Calculated results with some random noise added

| Formula | Symmetry | System | Method | Remark | Result |
|---|---|---|---|---|---|
| alpha-quartz silica | P3221 | sulfur–aluminum complex (SO–AlSi) | approximate HSE06 | - | complex binding energy (E_F at the CBM, positive = bound) -0.03 eV |
| polar orthorhombic hafnium oxide | Pca21 | vacancy–titanium complex (VHf–TiHf) | approximate HSE06 | Ti_Hf–v_Hf(-4) may not be converged; Ti_Hf–v_Hf can rearrange into a lower defect | (2-/4-) defect level above the top of the valence band 2.55 eV |
| alpha-alumina | R-3c | silicon–nitrogen complex (SiAl–NO) | approximate HSE06 | - | (3+/2+) defect level above the top of the valence band 0.18 eV |
| silicon-I | - | gallium–boron complex (GaSi–BSi) | approximate HSE06 | - | complex binding energy ((B_Si-Ga_Si)⁰ formed from B_Si⁻ + Ga_Si⁻ + 2 h⁺, positive = bound) -0.23 eV |
| HfZrO4 | Pc | La on Zr's site next to Ti on Hf's site, an ordered alloy | approximate HSE06 | - | (-/2-) defect level above the top of the valence band 4.28 eV |